Learned estimates of DFT results (not simulated directly)

La3BiS6 (Ia-3), S migration by the interstitial mechanism, charge: -2, path: the easiest by ML-HSE06 on a learned potential's paths → migration energy barrier 0.82 eV
Ti3Al4C6 (R-3m), Al migration by the vacancy mechanism, path: the easiest by ML-r2SCAN on a learned potential's paths → migration energy barrier 1.16 eV
Ti$_3$TaO$_2$ (Cmcm, No. 63), diffusion of interstitial O, path: the easiest by ML-r2SCAN on a learned potential's paths → migration energy barrier 1.79 eV
NbSb$_2$ (niobium diantimonide) (C2/m, No. 12), migration of the Sb vacancy, path: the easiest by ML-r2SCAN on a learned potential's paths → migration energy barrier 0.78 eV
Li3CuAl2O4F2 (P63/mmc), O migration by the vacancy mechanism, charge: 1, path: the easiest by ML-r2SCAN on a learned potential's paths → migration energy barrier 1.55 eV
Ca$_2$SnO$_4$ (dicalcium stannate) (Cmce, No. 64), migration of the O vacancy, ion charge: -2, path: the easiest by ML-HSE06 on a learned potential's paths → migration energy barrier 0.55 eV
CaHfO3 (Pnma), Ca migration by the vacancy mechanism, charge: 2, path: the easiest by ML-r2SCAN on a learned potential's paths → migration energy barrier 3.08 eV
Ni$_6$Mo$_5$As$_{10}$Pd$_4$ (P$\bar{6}$, No. 174), migration of the Mo vacancy, path: the easiest by ML-r2SCAN on a learned potential's paths → migration energy barrier 2.86 eV